an ML model of the study of a defect (r2SCAN, against HSE06's band edges) predicts that a Mg-on-Ga substitution (Mg_Ga) in ordered In0.25Ga0.75P in P-43m (remark: further charges may be stable) has an energy of formation of the defect with the Fermi energy at the gap centre, in the growth limit that favours it of 0.2 eV.